A fitted model's guesses for real and hypothetical materials.

cubic DyH₂(111)/orthorhombic BiInO₃(110) interface by ML-r²SCAN+rVV10 with HSE06 band edges (remark: this method failed a lab check; 4f levels left out) -> n-type SBH 1.31 eV
monoclinic Ba₃Mg₇Pd₂ (P2/m, monoclinic) by ML-r²SCAN -> estimated Eg 0.00 eV
orthorhombic Ca₅LaMg₆Cu₈Sn₄ (Pmmm, orthorhombic) by ML-r²SCAN -> plasma energy 3.51 eV
monoclinic RbSbOSe (010) surface (Cc, monoclinic) by ML-r²SCAN+rVV10 -> γ_surf 0.27 J/m^2